Estimated by a model fitted to DFT

At the ML-estimated r²SCAN+rVV10 level, Fm-3m Al(110) on Cmcm NiB(111) shows a work of separation of 2.27 J/m^2. According to ML-estimated r²SCAN+rVV10, Pbam Y4C5(100) on P63/mmc Cd(10-10) has a work of separation of 1.33 J/m^2. At the ML-estimated r²SCAN+rVV10 level, a VH₂(110) (Fm-3m)/Cu₆Sn₅(100) (C2/c) junction shows a work of separation of 1.84 J/m^2. According to ML-estimated r²SCAN+rVV10, a LaGaO₃(100) (Pnma)/WS₂(0001) (P6₃/mmc) junction has a work of separation of 0.39 J/m^2. At the ML-estimated r²SCAN+rVV10 level, a TmTl(110) (Pm-3m)/TaRu(110) (P4/mmm) junction shows a work of separation of 3.21 J/m^2. At the ML-estimated r²SCAN+rVV10 level, Fe(110) on rutile-type TiO₂(101) (remark: this method failed a lab check: a work of adhesion's change between two substrates) shows a work of separation of 1.97 J/m^2. At the ML-estimated r²SCAN+rVV10 level, a LaRh₂(110) (Fd-3m)/Au(111) (Fm-3m) junction shows a work of separation of 2.96 J/m^2. According to ML-estimated r²SCAN+rVV10, a TiSb₂(112) (I4/mcm)/LiO(0001) (P6₃/mmc) junction (remark: this method failed a lab check: work of separation) has a work of separation of 1.66 J/m^2.